We used a machine-learned model to estimate what the named method would give for every value below; these are not calculations or measurements. Some random noise has been added.

For reference, the estimated HSE06 incremental interstitial binding energy for the Ni_i defect held at the S3V cluster in silicon (remark: all defects neutral) is about 1.2 eV.
Result for the Zn(0001)/rutile-type TiO2(110) interface after the addition of an amount of N equivalent to 0.62 ML (remark: this method failed a lab check: a work of adhesion's change between two substrates), estimated r2SCAN+rVV10 level, relaxed work of separation: 0.5 J/m².
The entry for the Zn_Si substitutional defect at the interface of Ni3Ge on SiGe(001) (remark: an idealized interface) records the estimated r2SCAN segregation energy (minimum dopant energy over interface sites minus its energy within the semiconductor) as about -1.2 eV.
Going by estimated HSE06, the incremental interstitial binding energy for the defect in germanium made by adding the Ni interstitial to a vacancy with two Se on neighbouring lattice sites (remark: all defects neutral) should be about 2.4 eV.
We consider the Si-on-Sb substitution and Nb at an interstitial site on neighbouring sites in zinc-blende GaSb, for which the estimated HSE06 neutral-pair binding energy (positive when the pair is more stable than its separate neutral parts) is about 0.9 eV.
The estimated HSE06 number for the pair binding strength (energy by which the neutral pair lies below its separate neutral constituents) of the nearest-neighbour pair of the Ca_Si substitutional defect and the S-on-C substitution in SiC (F-43m) is about 2.8 eV.
Property: interfacial segregation energy (energy at the preferred interface site, taking the semiconductor interior as zero); system: an interface between Hf5Ge3 and SiGe(001) containing a single Sb atom replacing Si (remark: an idealized interface); estimated r2SCAN value: about -1.1 eV.
[estimated r2SCAN] The relaxed separation energy per unit area for an overlayer of Pt(001) on In2O3(0001) (corundum structure) with 3.2 atoms/nm² of Al at the buried interface (remark: not checked against measurements) is 2.7 J/m².
The estimated r2SCAN result for the segregation energy of Ta at an interstitial site at the junction of TaB2 and Si(111) (remark: an idealized interface) is -2.4 eV.
Note on interstitial O adjacent to interstitial W in germanium: pair stabilization energy (energy saved by combining two neutral defects into a neutral complex) with estimated HSE06 is 0.5 eV.
Density functional theory with estimated r2SCAN puts the best-site segregation energy for ScNi (relaxed from COD 1523178) on Si(001) with the F_i defect at the interface (remark: an idealized interface) at -1.64 eV.
The interfacial segregation energy obtained with estimated r2SCAN for the Au interstitial located at the SiGe(110)/Lu boundary (remark: an idealized interface) is -3.4 eV.
In this work, the work of separation for the Cu(111)/orthorhombic perovskite-type LaScO3(100) junction incorporating 5.8e14 H atoms per square centimetre (remark: this method failed a lab check: a work of adhesion's change between two substrates) at the estimated r2SCAN+rVV10 level is about 1.2 J/m2.
The estimated r2SCAN number for the best-site segregation energy of F at an interstitial site where amorphous SiO1.22N0.52 meets SiGe(001) (remark: an idealized interface; a learned potential made the glass) is -1.3 eV.
[estimated r2SCAN] The energy of segregation (dopant at the optimal interface site minus dopant in the semiconductor) for Be at a site normally held by Si sitting between the amorphous Sc2O3 film and the Si3Ge(001) surface (remark: an idealized interface; a learned potential made the glass) is about -0.9 eV.
Estimated r2SCAN predicts the relaxed interfacial work of separation for Al(001) deposited over B at a dose of 6.4e14 cm^-2 on B-ended AlB2(0001) (aluminium diboride structure) (remark: not checked against measurements) to be 1.79 J/m².
The work of separation (relaxed, with the impurity staying on whichever surface gives the lower energy) obtained with estimated r2SCAN+rVV10 for the interface between Au(001) and HfGeO4(001) (scheelite structure) containing H at an areal density of 8.5 nm^-2 (remark: this method failed a lab check: a work of adhesion's change between two substrates) is 0.4 J/m².
Property: neutral-state binding energy; system: interstitial Co with Pt substituting for Sc as its nearest neighbour in Sc2O3; estimated HSE06 value: about 1.9 eV.
